At the ML-DFT (PBEsol) level, In2Mg2O5 in C2/c, monoclinic shows a bulk modulus of 147 GPa. At the ML model of the study of adsorption in HSE06+D4 (starting from r²SCAN's structures) level, the TiPt2Zn(112) surface in I4/mmm, tetragonal shows an adsorption energy of OH by HSE06+D4 of -1.20 eV. According to ML-r2SCAN meta-GGA, the FeCoNi(010) surface in Imm2, orthorhombic has a surface energy of 2.42 J/m2. At the ML-r²SCAN+rVV10 with HSE06 band edges level, the Co(10-10)/single-layer Bi2Se3 junction (remark: this method failed a lab check) shows an electron barrier of -0.58 eV. According to ML-r2SCAN meta-GGA, BaZn2InSn in I-4m2, tetragonal has a predicted band gap of 0.00 eV. According to ML-r²SCAN+U, Li2Cd2(SO4)3 in Cc, monoclinic has an energy of formation of -1.80 eV/atom. At the ML-HSE06 hybrid DFT level, Y at the Li position (YLi) in pentalithium aluminate (Li5AlO4) in Pbca, orthorhombic (remark: further charges may be stable) shows a transition level above valence band (+1/0) of 5.72 eV. According to ML-r2SCAN meta-GGA, Be2Co3Ir2Pd in R-3m, rhombohedral has a bulk modulus of 220 GPa. At the ML-r²SCAN+rVV10 level, the MgAl2GeAs4(102) surface in I-42m, tetragonal shows an ionization energy of 5.43 eV. According to ML-r2SCAN meta-GGA, the MnSi3(111) surface in Pm-3m, cubic has an adsorption energy of H by r2SCAN of -0.12 eV. According to ML-r²SCAN with HSE06 band edges, H-terminated diamond(110) contacted by Be5Au (remark: this method failed a lab check) has an electron barrier of 4.91 eV. According to ML-r2SCAN meta-GGA, HfZrZn in C2/m has a shear modulus of 50 GPa. According to ML-r²SCAN+rVV10, amorphous Si0.81Ge0.12Na0.07OxNy (N/(N+O) = 0.05) (remark: a learned potential made the glass) has a Young's modulus of 69 GPa. According to ML-HSE06 hybrid DFT, NaBaAlF6 in Pbcm, orthorhombic has an electronic permittivity of 2.06. According to ML-r2SCAN meta-GGA, MgCuAs2 in Fmmm, orthorhombic (remark: without LO-TO splitting) has a top optical phonon of 272 cm-1. At the ML-r²SCAN+rVV10 level, the Rb6Y7Te14(0001) surface in R3m, rhombohedral shows a work function of 2.45 eV. According to ML-r²SCAN+rVV10, amorphous Zr57La43 oxide (remark: a learned potential made the glass) has a formation energy of -3.73 eV/atom. According to ML-r2SCAN meta-GGA, amorphous Ta0.51Mg0.31P0.18O2.035 (remark: a learned potential made the glass) has a static dielectric constant of 12.5. At the ML-r²SCAN, over all directions level, Ga8SbP7 in F-43m shows a mean electron mass of 0.266 m_e. At the ML-r²SCAN+rVV10 with HSE06 band edges level, Pb(001) on C(111) (diamond structure) shows an electron barrier of 3.78 eV. At the ML-r²SCAN+rVV10 level, amorphous Hf0.51Mg0.39Al0.1O1.56 (remark: a learned potential made the glass) shows a formation energy of -3.43 eV/atom. According to ML-r²SCAN on a learned potential's paths, O diffusion via vacancies in yttrium sesquioxide (Y2O3) in P-3m1, trigonal (ion charge: -2, path: the easiest) has a migration barrier of 0.54 eV. According to ML-r²SCAN+rVV10, amorphous B53Si27Sr20 oxide (remark: a learned potential made the glass) has a density of 2.73 g/cm³. According to ML-r²SCAN with HSE06 band edges, AlGaN2(0001) contacted by ZrRh2Si2 (remark: this method failed a lab check) has an electron barrier of 1.34 eV.